Surrogate-model predictions

SrO(100) (Fm-3m) on GeS(001) (Pnma)
functional: estimated r2SCAN+rVV10
work of separation W_sep: 0.4 J m⁻²

V₂AlC(0001) (P6₃/mmc) on TbN(100) (Fm-3m)
functional: estimated r2SCAN+rVV10
remark: this method failed a lab check: work of separation
work of separation W_sep: 3.22 J m⁻²

Hf₃Ge₂(100) (P4/mbm) on WN(0001) (P-6m2)
functional: estimated r2SCAN+rVV10
work of separation W_sep: 4.41 J m⁻²

P63/mmc Tl(10-10) on I4/mmm Bi2O2Se(112)
functional: estimated r2SCAN+rVV10
remark: this method failed a lab check: work of separation
work of separation W_sep: 0.81 J m⁻²

Cmcm BaPd(111) on Fm-3m RbF(100)
functional: estimated r2SCAN+rVV10
remark: this method failed a lab check: work of separation
work of separation W_sep: 0.41 J m⁻²

Tm(10-10) (P6₃/mmc) on Fe₄N(111) (Pm-3m)
functional: estimated r2SCAN+rVV10
work of separation W_sep: 3.63 J m⁻²

V₃Si(111) (Pm-3n) on Au(111) (Fm-3m)
functional: estimated r2SCAN+rVV10
work of separation W_sep: 3.5 J m⁻²

NbGa₃(001) (I4/mmm) on ZnAl₂O₄(100) (Fd-3m)
functional: estimated r2SCAN+rVV10
remark: this method failed a lab check: work of separation
work of separation W_sep: 1.4 J m⁻²

NaBr(100) (Fm-3m) on SiSe₂(010) (Ibam)
functional: estimated r2SCAN+rVV10
work of separation W_sep: 0.23 J m⁻²

YbIn(111) (Pm-3m) on TiSi₂(001) (Fddd)
functional: estimated r2SCAN+rVV10
work of separation W_sep: 2.15 J m⁻²

Pt₃Si(110) (C2/m) on Al(100) (Fm-3m)
functional: estimated r2SCAN+rVV10
work of separation W_sep: 3.9 J m⁻²

FeB(001) (Pnma) on TaAs₂(20-1) (C2/m)
functional: estimated r2SCAN+rVV10
work of separation W_sep: 2.57 J m⁻²

Ta₂N(0001) (P-31m) on HfSe₃(001) (P2₁/m)
functional: estimated r2SCAN+rVV10
remark: this method failed a lab check: work of separation
work of separation W_sep: 3.01 J m⁻²

BaMoO₃(100) (Pm-3m) on In₄Se₃(010) (Pnnm)
functional: estimated r2SCAN+rVV10
remark: this method failed a lab check: work of separation
work of separation W_sep: 0.66 J m⁻²

NbP(101) (I4₁md) on Ti₃Ge(101) (I-4)
functional: estimated r2SCAN+rVV10
work of separation W_sep: 3.89 J m⁻²

Ti₃AlC(100) (Pm-3m) on PbBr₂(100) (Pnma)
functional: estimated r2SCAN+rVV10
remark: this method failed a lab check: work of separation
work of separation W_sep: 1.08 J m⁻²